formula, theory, remark, barrier height ΦBn [eV]
P63/mcm Nb5N6(10-10) on R-3m Ca2AsI(10-14), ML-r2SCAN+rVV10 with HSE06 band edges, this method failed a lab check, 0.62
disilicon dinitride oxide (010) [Cmc2₁] covered by molybdenum disilicide (001) [I4/mmm], ML-r2SCAN+rVV10 with HSE06 band edges, this method failed a lab check, 3.81
"I4/mmm MoSi2(001) on Fm-3m NaI(100), fit 2", ML-r2SCAN+rVV10 with HSE06 band edges, this method failed a lab check, 2.44
zinc silicon arsenide (101) [I4̄2d] covered by Nb₅B₆ (010) [Cmmm], ML-r2SCAN+rVV10 with HSE06 band edges, this method failed a lab check, 1.10